Surrogate-model predictions

ML-r2SCAN+rVV10 gives cubic VH$_{2}$(111) with a fcc Ac(111) overlayer an interface separation energy of 1.87 J m⁻².
ML-r2SCAN+rVV10 predicts that orthorhombic TlAgTe(101) with a hexagonal Hf(10$\bar{1}$1) overlayer (remark: this method failed a lab check: work of separation) has an interface separation energy of 2.1 J m⁻².
ML-r2SCAN+rVV10 predicts that Fm-3m LaTe(100) on R-3m AgInO2(01-12) (remark: this method failed a lab check: work of separation) has an interface separation energy of 2.01 J m⁻².
ML-r2SCAN+rVV10 predicts that WC-type MoP(10$\bar{1}$0) with a B2 TiRe(110) overlayer has an interface separation energy of 4.86 J m⁻².
ML-r2SCAN+rVV10 predicts that P6/mmm SrAg5(0001) on I4/mcm Ta2Ni(110) has an interface separation energy of 2.96 J m⁻².
ML-r2SCAN+rVV10 gives cubic RuAl(100) with a tetragonal Ba$_{2}$Nb$_{5}$O$_{9}$(001) overlayer an interface separation energy of 3.71 J m⁻².
ML-r2SCAN+rVV10 gives tetragonal AlInAs$_{2}$(001) [zincblende (100)] with a cubic BaSnO$_{3}$(100) overlayer an interface separation energy of 1.36 J m⁻².
ML-r2SCAN+rVV10 predicts that cubic LaRh$_{2}$(111) with a L12 ScRh$_{3}$(111) overlayer has an interface separation energy of 3.56 J m⁻².